W (tungsten) [Pm-3n], Ba as a dilute alloying solute; ML-r²SCAN; enthalpy of dissolution of the solute from its elemental form: 7.35 eV
amorphous Ta51Hf49 oxide; ML-r2SCAN+rVV10 (remark: a learned potential made the glass); Young's modulus of elasticity: 117 GPa
Sr3As4(110)/Ag2MoO4(111) heterointerface; ML-r2SCAN+rVV10 with HSE06 band edges; valence band discontinuity ΔEv (positive if higher in Sr3As4): 1.65 eV
HfO2 [Pca21], Al on Hf's site; ML-HSE (remark: further charges may be stable); (0/-) CTL above the VBM: 0.91 eV